ML estimates for possibly hypothetical materials (not first-principles results):

[ML-r²SCAN] Be-doped Ni at 650 K: free energy of solute segregation to grain boundaries = -0.38 eV
[ML-r²SCAN] S in Ru at 550 K: free energy of solute segregation to grain boundaries = -1.68 eV
[ML-r²SCAN] Y-doped Pt at 800 K: free energy of solute segregation to grain boundaries = -0.68 eV
[ML-r²SCAN] Ca-doped Al at 800 K: free energy of solute segregation to grain boundaries = -1.06 eV
[ML-r²SCAN] Se-doped Ru at 600 K: free energy of solute segregation to grain boundaries = -1.23 eV
[ML-r²SCAN] Mn-doped Ir at 850 K: free energy of solute segregation to grain boundaries = -0.14 eV
[ML-r²SCAN] C-doped Rh at 750 K: free energy of solute segregation to grain boundaries = -0.73 eV
[ML-r²SCAN] Tl in Al at 850 K: free energy of solute segregation to grain boundaries = -0.74 eV
[ML-r²SCAN] Cl-doped Au at 600 K: free energy of solute segregation to grain boundaries = -0.53 eV
[ML-r²SCAN] Bi-doped Cu at 850 K: free energy of solute segregation to grain boundaries = -1.01 eV
[ML-r²SCAN] Bi-doped Ru at 400 K: free energy of solute segregation to grain boundaries = -1.08 eV
[ML-r²SCAN] Pd-doped W at 650 K: free energy of solute segregation to grain boundaries = -1.50 eV